These calculated values have been blurred a little, so none is exact.

The pair binding energy (EF = Ev + Eg/2, positive means attraction) that approximate HSE06 assigns to Si on Y's site next to interstitial H in cubic Y2O3 (Ia-3) is about 0.10 eV.
Evaluating the work of interfacial separation for R-3m Bi3Se4(0001) on R-3 ZnSnF6(01-12) (remark: this method failed a lab check: work of separation) with approximate r²SCAN+rVV10 gives about 0.44 J/m2.
With the approximate HSE06 functional, the pair binding energy (neutral pair from neutral constituents, positive means attraction) for the Hf_In-F_O complex in c-indium oxide works out to -0.18 eV.
Applied to Ga on Si's site next to N on O's site in alpha-quartz SiO2 (P3221), approximate HSE06 gives the trap depth Ec − Et (-/0) as 4.89 eV.
Modelling the Mg_Zr-Ca_Zr complex in monoclinic zirconia with approximate HSE06, one finds that the metastable trap depth Ec − Et (4-/3-) is 3.52 eV.
Turning to Cu migration by the interstitial mechanism in SiGe (F-43m, ordered zinc-blende, charge 0, unpaired electrons: 1) (remark: At the lowest form or the saddle a carrier is only weakly bound, and spreads over much of the supercell; The lowest form's or the saddle's largest moves, in the smaller cell and then in HSE06, add up to over 0.8 Å, so HSE06's value is less sure), the approximate r2SCAN barrier to long-range migration in three dimensions amounts to about 0.56 eV.
Result for N on O's site next to Y on Zr's site in HfZrO4 (Pc, an ordered alloy) (remark: the host may rearrange around N_O–Y_Zr(+6); N_O–Y_Zr(+6) may not be converged; the host may rearrange around N_O(+5); N_O(+5) may not be converged; the host may rearrange around Y_Zr(+1)), approximate r2SCAN level, pair binding energy ((N_O–Y_Zr)⁶⁺ formed from N_O⁵⁺ + Y_Zr⁺, positive means attraction): 0.52 eV.
The entry for monolayer GaS stacked on monolayer Mo0.75W0.25S2 (remark: this method failed a lab check: barrier for holes) records the approximate r²SCAN+rVV10 with HSE06 band edges valence-band edge of Mo0.75W0.25S2 above that of GaS as about 1.09 eV.
Note that the approximate r2SCAN ΔE_seg (In0.25Ga0.75N bulk → interface) for Cu as an interstitial at the interface of In0.25Ga0.75N on GaN(0001) (0.95×10¹⁴ per cm²) is about -0.1 eV.
The entry for TiSb on SiGe(001) (remark: this method failed its lab check) records the approximate r²SCAN with HSE06 band edges ΦBn as 0.60 eV.
Estimated pair binding energy (neutral pair from neutral constituents, positive means attraction) for the V_P-Mg_In complex in zinc-blende indium phosphide (F-43m, #216) (approximate HSE06): 1.66 eV.
For monolayer GeI2 stacked on monolayer PdS2, the conduction-band edge of GeI2 above that of PdS2 at the approximate r²SCAN+rVV10 with HSE06 band edges level of theory is about 0.4 eV.
If you need the segregation energy with respect to a bulk site for P_Si at the a-Pt0.50Si0.50/Si contact (sample 3, plane 1, site 1, neighbours: 2 Pt, 2 Si), approximate HSE06 + spin-orbit coupling gives about -1.0 eV.
